ZnO(0001)–Ru interface by ML-r2SCAN -> γ_int 2.61 J m-2
CdTe(001)–TiRu interface by ML-r2SCAN -> γ_int 1.09 J m-2
CdTe(001)–LaCu2 interface by ML-r2SCAN -> γ_int -1.09 J m-2
InAlAs2(001)–LaPd5 interface by ML-r2SCAN -> γ_int -0.13 J m-2